Surrogate-model predictions

compound, method, remark, W_sep [J/m^2]
B2 PrCd(111)/tetragonal barium titanate (100) interface, ML-estimated r2SCAN+rVV10, this method failed a lab check: work of separation, 2.34
cubic LaMg2(111)/cubic ZrRu(111) interface, ML-estimated r2SCAN+rVV10, -, 3.34
orthorhombic Ru5Si3(100)/C54 RuAl2(101) interface, ML-estimated r2SCAN+rVV10, this method failed a lab check: work of separation, 4.13
hexagonal vanadium aluminum carbide (0001)/orthorhombic V6Si5(110) interface, ML-estimated r2SCAN+rVV10, -, 5.17
P21/m Ta2Se3(10-1) on P213 PdGa(110), ML-estimated r2SCAN+rVV10, -, 1.02
orthorhombic LiC(101)/orthorhombic zinc silicon nitride (100) interface, ML-estimated r2SCAN+rVV10, -, 1.52
body-centered cubic molybdenum(110)/rhombohedral KLaTe2(10-14) interface, ML-estimated r2SCAN+rVV10, this method failed a lab check: work of separation, 1.37
Fm-3m VH2(110) on I-42d CuInSe2(110), ML-estimated r2SCAN+rVV10, this method failed a lab check: work of separation, 1.35